BiGaCrO<sub>6</sub> (P4<sub>2</sub>nm) by ML-r2SCAN shifted to the HSE06 gap => ideal solar conversion efficiency of a 0.5 micron thick PV cell without phonon-assisted absorption 13.5 %
TlCrP<sub>2</sub>O<sub>7</sub> (P-1) by ML-r2SCAN+U shifted to the HSE06 gap => ideal solar conversion efficiency of a 0.5 micron thick PV cell without phonon-assisted absorption 0.0 %
TlTiP2O7 (P21/c) by ML-r2SCAN+U shifted to the HSE06 gap => ideal solar conversion efficiency of a 0.5 micron thick PV cell without phonon-assisted absorption 0.8 %
KPuHBr<sub>6</sub> (P1) by ML-r2SCAN+rVV10 shifted to the HSE06 gap => ideal solar conversion efficiency of a 0.5 micron thick PV cell without phonon-assisted absorption 19.1 %
SrFe<sub>2</sub>Ti<sub>2</sub>O<sub>8</sub> (P-3) by ML-r2SCAN shifted to the HSE06 gap => ideal solar conversion efficiency of a 0.5 micron thick PV cell without phonon-assisted absorption 0.0 %
C<sub>4</sub>H<sub>10</sub>Cl<sub>4</sub>O<sub>2</sub>W (P1) by ML-r2SCAN+rVV10 shifted to the HSE06 gap => ideal solar conversion efficiency of a 0.5 micron thick PV cell without phonon-assisted absorption 7.8 %
NaYO2 (I41/amd) by ML-r2SCAN shifted to the HSE06 gap => ideal solar conversion efficiency of a 0.5 micron thick PV cell without phonon-assisted absorption 0.0 %
La<sub>3</sub>TbBeS<sub>7</sub> (P6<sub>3</sub>) by ML-r2SCAN shifted to the HSE06 gap => ideal solar conversion efficiency of a 0.5 micron thick PV cell without phonon-assisted absorption 5.1 %
ZrHTeCl (R3m) by ML-r2SCAN+rVV10 shifted to the HSE06 gap => ideal solar conversion efficiency of a 0.5 micron thick PV cell without phonon-assisted absorption 10.6 %
Li<sub>2</sub>BiWO<sub>4</sub>(PaO<sub>4</sub>) (Ibca) by ML-r2SCAN shifted to the HSE06 gap + spin-orbit coupling => ideal solar conversion efficiency of a 0.5 micron thick PV cell without phonon-assisted absorption 0.1 %
Mg5P2Te2 (Pbam) by ML-r2SCAN+rVV10 shifted to the HSE06 gap => ideal solar conversion efficiency of a 0.5 micron thick PV cell without phonon-assisted absorption 8.9 %
Ba<sub>2</sub>LuHfHO<sub>5</sub> (P2<sub>1</sub>/c) by ML-r2SCAN shifted to the HSE06 gap => ideal solar conversion efficiency of a 0.5 micron thick PV cell without phonon-assisted absorption 0.0 %
Ba<sub>7</sub>SrHf<sub>8</sub>S<sub>24</sub> (I2<sub>1</sub>2<sub>1</sub>2<sub>1</sub>) by ML-r2SCAN+rVV10 shifted to the HSE06 gap => ideal solar conversion efficiency of a 0.5 micron thick PV cell without phonon-assisted absorption 17.3 %
SrCaFe<sub>2</sub>O<sub>8</sub> (F222) by ML-r2SCAN+U shifted to the HSE06 gap => ideal solar conversion efficiency of a 0.5 micron thick PV cell without phonon-assisted absorption 3.9 %
Na<sub>2</sub>BiAcF<sub>8</sub> (Pmmm) by ML-r2SCAN shifted to the HSE06 gap + spin-orbit coupling => ideal solar conversion efficiency of a 0.5 micron thick PV cell without phonon-assisted absorption 0.0 %
C<sub>14</sub>Li<sub>14</sub>CdBr<sub>2</sub>N<sub>2</sub>O<sub>4</sub> (P-1) by ML-r2SCAN+rVV10 shifted to the HSE06 gap => ideal solar conversion efficiency of a 0.5 micron thick PV cell without phonon-assisted absorption 5.0 %
ordered LiI<sub>0.5</sub>Cl<sub>1.5</sub> (C2/c) by ML-r2SCAN+rVV10 shifted to the HSE06 gap => ideal solar conversion efficiency of a 0.5 micron thick PV cell without phonon-assisted absorption 2.6 %
Tl<sub>3</sub>Sr<sub>2</sub>PaS<sub>6</sub> (C2/m) by ML-r2SCAN+rVV10 shifted to the HSE06 gap => ideal solar conversion efficiency of a 0.5 micron thick PV cell without phonon-assisted absorption 3.4 %
NaLaGeO4 (Pnma) by ML-r2SCAN shifted to the HSE06 gap => ideal solar conversion efficiency of a 0.5 micron thick PV cell without phonon-assisted absorption 0.0 %
Fr<sub>6</sub>K<sub>3</sub>Rb<sub>3</sub>Li<sub>4</sub>Tl<sub>2</sub>Br<sub>18</sub> (P-4) by ML-r2SCAN+rVV10 shifted to the HSE06 gap => ideal solar conversion efficiency of a 0.5 micron thick PV cell without phonon-assisted absorption 0.0 %
CsTlCoBr4 (P21/m) by ML-r2SCAN+rVV10 shifted to the HSE06 gap => ideal solar conversion efficiency of a 0.5 micron thick PV cell without phonon-assisted absorption 0.1 %
Ba9Br4N3Cl3F2 (P21/c) by ML-r2SCAN+rVV10 shifted to the HSE06 gap => ideal solar conversion efficiency of a 0.5 micron thick PV cell without phonon-assisted absorption 7.7 %
AlAgGe2Bi2O9 (C2/c) by ML-r2SCAN shifted to the HSE06 gap => ideal solar conversion efficiency of a 0.5 micron thick PV cell without phonon-assisted absorption 0.1 %
BaPbLa<sub>2</sub>Ga<sub>2</sub>O<sub>8</sub> (P2/m) by ML-r2SCAN shifted to the HSE06 gap + spin-orbit coupling => ideal solar conversion efficiency of a 0.5 micron thick PV cell without phonon-assisted absorption 0.0 %
Ba<sub>4</sub>GdY<sub>3</sub>Ag<sub>4</sub>S<sub>12</sub> (C2) by ML-r2SCAN shifted to the HSE06 gap => ideal solar conversion efficiency of a 0.5 micron thick PV cell without phonon-assisted absorption 5.4 %
HgAgCoBr<sub>4</sub> (R3m) by ML-r2SCAN+U+rVV10 shifted to the HSE06 gap => ideal solar conversion efficiency of a 0.5 micron thick PV cell without phonon-assisted absorption 4.8 %
Ra<sub>3</sub>Si<sub>6</sub>O<sub>9</sub>N<sub>4</sub> (P3) by ML-r2SCAN shifted to the HSE06 gap => ideal solar conversion efficiency of a 0.5 micron thick PV cell without phonon-assisted absorption 0.0 %
SrCaYTaO<sub>6</sub> (C2/m) by ML-r2SCAN shifted to the HSE06 gap => ideal solar conversion efficiency of a 0.5 micron thick PV cell without phonon-assisted absorption 0.1 %
MnTa<sub>2</sub>Co<sub>3</sub>Sb<sub>3</sub> (Cc) by ML-r2SCAN shifted to the HSE06 gap => ideal solar conversion efficiency of a 0.5 micron thick PV cell without phonon-assisted absorption 21.7 %
C<sub>21</sub>H<sub>40</sub>Cl<sub>8</sub>O<sub>11</sub> (P1) by ML-r2SCAN+rVV10 shifted to the HSE06 gap => ideal solar conversion efficiency of a 0.5 micron thick PV cell without phonon-assisted absorption 0.0 %
K4NpZn2Se2Br10 (I-42m) by ML-r2SCAN+rVV10 shifted to the HSE06 gap => ideal solar conversion efficiency of a 0.5 micron thick PV cell without phonon-assisted absorption 20.6 %
LiNaHgSe2 (Cmme) by ML-r2SCAN+rVV10 shifted to the HSE06 gap => ideal solar conversion efficiency of a 0.5 micron thick PV cell without phonon-assisted absorption 5.2 %